Task: estimate the ML-r²SCAN+SOC result for Si2Ge4H6C6O3 (space group P-3m1).
Answer: valence spin splitting 0.00 meV

Q: What does ML-r²SCAN+SOC give for monoclinic Sn₄(BO₃)₂(SO₄) (space group P2₁/c)?
A: The valence spin splitting is 0.00 meV.

Q: What does ML-r²SCAN+SOC give for monoclinic LiBeH₃ (space group Pm)?
A: The valence spin splitting is 0.02 meV.

Task: estimate the ML-r²SCAN+SOC result for orthorhombic Cs₂PdP₂ (space group Cmcm).
Answer: valence spin splitting 0.00 meV

Q: What does ML-r²SCAN+SOC give for cubic LaTlF₆ (space group Fm-3m)?
A: The valence spin splitting is 0.00 meV.

Q: What does ML-r²SCAN+SOC give for BiAlSe3 (space group Cmc21)?
A: The valence spin splitting is 63.74 meV.

Q: What does ML-r²SCAN+SOC give for triclinic Ba₂ScBiSb₄Te₆S₅ (space group P-1)?
A: The valence spin splitting is 0.00 meV.

Task: estimate the ML-r²SCAN+SOC result for triclinic H₆C₄SeO₈F₂ (space group P-1).
Answer: valence spin splitting 0.00 meV

Q: What does ML-r²SCAN+SOC give for rhombohedral Na₂Hf₃ZrAg₆S₁₂ (space group R3m)?
A: The valence spin splitting is 0.06 meV.

Q: What does ML-r²SCAN+SOC give for triclinic MgSiGe₂Mo₂O₁₃ (space group P-1)?
A: The valence spin splitting is 0.00 meV.

Task: estimate the ML-r²SCAN+SOC result for monoclinic PrHCl₂ (space group P2₁/m).
Answer: valence spin splitting 0.00 meV

Task: estimate the ML-r²SCAN+SOC result for rhombohedral La₂SSeCl₂ (space group R-3m).
Answer: valence spin splitting 0.00 meV

Task: estimate the ML-r²SCAN+SOC result for triclinic C₉H₁₂N₄S (space group P-1).
Answer: valence spin splitting 0.00 meV

Q: What does ML-r²SCAN+SOC give for orthorhombic AlF₄ (space group Pca2₁)?
A: The valence spin splitting is 0.02 meV.

Q: What does ML-r²SCAN+SOC give for triclinic Ba₃MgTiWO₉ (space group P-1)?
A: The valence spin splitting is 0.00 meV.

Task: estimate the ML-r²SCAN+SOC result for monoclinic S₁₃H₁₁ClO₃ (space group P2₁).
Answer: valence spin splitting 0.85 meV

Q: What does ML-r²SCAN+SOC give for monoclinic Bi₆ZrO₈(SO₄)₂ (space group C2)?
A: The valence spin splitting is 3.27 meV.

Task: estimate the ML-r²SCAN+SOC result for Tl2H2Se (space group C2/m).
Answer: valence spin splitting 0.00 meV

Q: What does ML-r²SCAN+SOC give for triclinic C₁₀H₁₀Cl₂N₂Si (space group P-1)?
A: The valence spin splitting is 0.00 meV.

Q: What does ML-r²SCAN+SOC give for monoclinic CsY₂Si₂S₈ (space group Cc)?
A: The valence spin splitting is 2.71 meV.

Q: What does ML-r²SCAN+SOC give for tetragonal LaRh₂O₄Cl (space group P4/mmm)?
A: The valence spin splitting is 0.00 meV.

Task: estimate the ML-r²SCAN+SOC result for Zn16Ti7SnO32 (space group C2/m).
Answer: valence spin splitting 0.00 meV

Q: What does ML-r²SCAN+SOC give for monoclinic BaY₄S₅O₅ (space group P2₁)?
A: The valence spin splitting is 0.05 meV.

Task: estimate the ML-r²SCAN+SOC result for tetragonal Rb₂KThOF₅ (space group I4mm).
Answer: valence spin splitting 0.31 meV

Task: estimate the ML-r²SCAN+SOC result for InSc2N3 (space group Cc).
Answer: valence spin splitting 0.58 meV

Task: estimate the ML-r²SCAN+SOC result for orthorhombic NaCu₂NbS₄ (space group Ama2).
Answer: valence spin splitting 0.02 meV

Task: estimate the ML-r²SCAN+SOC result for orthorhombic Rb₂SiCl₆ (space group P2₁2₁2₁).
Answer: valence spin splitting 0.04 meV

Q: What does ML-r²SCAN+SOC give for CrYP2S6 (space group P-1)?
A: The valence spin splitting is 0.00 meV.

Q: What does ML-r²SCAN+SOC give for orthorhombic SrLi₂TiO₄ (space group I222)?
A: The valence spin splitting is 0.03 meV.

Task: estimate the ML-r²SCAN+SOC result for C18H15BrO4 (space group P-1).
Answer: valence spin splitting 0.00 meV

Task: estimate the ML-r²SCAN+SOC result for monoclinic La(SeO₃)F (space group P2₁/c).
Answer: valence spin splitting 0.00 meV

Task: estimate the ML-r²SCAN+SOC result for CaZnO2 (space group R-3m).
Answer: valence spin splitting 0.00 meV